Approximate values from a learned model for real and hypothetical materials (not calculations).

- Sr2CdGeTe2S2 (C2): ML-r2SCAN+rVV10 and r2SCAN maximum longitudinal piezoelectric modulus e 0.71 C m⁻²
- intermetallic Hf₂In₂Cu₃Ir₆ (#119): ML-r2SCAN meta-GGA interband ε2 at 2 eV 22.4